AgMgNbO4 (Pnma), antisite silver on the magnesium sublattice (AgMg) | ML-r2SCAN with HSE06 band edges (remark: further charges may be stable) | transition level above valence band (+1/0): 0.61 eV
Cd2SnTiN4 (Pmn2_1), (110) slab | ML-r2SCAN | surface energy: 1.18 J/m2
Ba2Zn2TiN4 (I-4) | ML-r2SCAN+rVV10 | shear modulus: 48.6 GPa
ZrNi2Si2 on top of ZnSe(001) | ML-r2SCAN with HSE06 band edges (remark: this method failed a lab check) | electron barrier: 1.15 eV
TlCuTe (P-6m2) | ML-r2SCAN+rVV10 | estimated band gap: 0.00 eV
amorphous Co-Fe-Hf-Zr (29 at.% Fe, 16 at.% Hf and 15 at.% Zr, balance Co) | ML-r2SCAN (remark: a learned potential made the glass) | formation energy: -0.06 eV/atom
tetragonal YSi2(001) grown on Rb2Te(111) | ML-r2SCAN+rVV10 (remark: this method failed a lab check) | work of separation: 0.32 J/m²
Cd4Si3Sn4As2C3 (P4/nmm) | ML-r2SCAN | bulk modulus: 72 GPa
WN(10-10) grown on BiPO4(0001) | ML-r2SCAN+rVV10 (remark: this method failed a lab check) | work of separation: 0.75 J/m²
Ba3SrCa2W2O12 (P1), 300 K | ML-r2SCAN | isotopically pure lattice thermal conductivity: 1.16 W/(m K)
amorphous HfO2–crystalline NbPt interface | ML-r2SCAN (remark: a learned potential made the glass; this method failed a lab check) | effective work function: 4.20 eV
Al0.75Ga0.25As0.5625Sb0.4375/AlSb heterojunction (substrate: InAs0.0625P0.9375(110)) | ML-HSE06 + SOC (remark: this method failed a lab check) | electron barrier from the first layer into the second: -0.23 eV